Throughout this document, values are a machine-learned model's estimates of what the named functional would produce, not calculations or measurements. Some random noise has been added.

ML-estimated r2SCAN+rVV10 relaxed work of adhesion for a layer of Pt (111) on a substrate of ReO3 (110) with carbon at 0.50 monolayer coverage sandwiched between them (remark: this method has passed no lab check, and failed one on pairs that react): 1.0 J/m².
Note on an interface between ZrGe and Si (001) containing a single iron interstitial (remark: an idealized interface): best-site segregation energy with ML-estimated r2SCAN is -2.6 eV.
The ML-estimated r2SCAN data give the relaxed work of separation (impurity left on the energetically preferred surface) for Pt (111) on Ni2B (101) with 0.29 ML of fluorine where the two meet (remark: not checked against measurements) as about 1.5 J/m².
With exchange and correlation described by ML-estimated r2SCAN, the dopant segregation energy for iron at an interstitial site at the buried interface of TaNi2Ga-covered Si (110) (remark: an idealized interface) is -1.76 eV.
The ML-estimated r2SCAN value of the segregation energy (dopant energy at the best interface site minus that inside the semiconductor) for the nitrogen-on-Si substitution at the interface between Cr and Si (111) (remark: an idealized interface) is -1.7 eV.
Turning to the Sb (0001)/TaSi2 (10-11) boundary decorated with manganese at a dose of 4.1e14 cm^-2 (remark: not checked against measurements), the ML-estimated r2SCAN relaxed interfacial work of separation amounts to 1.28 J/m².
With the ML-estimated HSE06 functional, the attachment energy (one extra neutral interstitial joining a neutral cluster, positive if bound) for one ruthenium atom in an interstitial position held at a monovacancy with one N substituted in its first shell in diamond cubic Si (Fd-3m) works out to about 4.0 eV.
This section concerns the Mn_i defect at the interface between Y and Si (110) (remark: an idealized interface), whose interface segregation energy (lowest-energy interface site minus semiconductor bulk site) in ML-estimated r2SCAN is -2.55 eV.
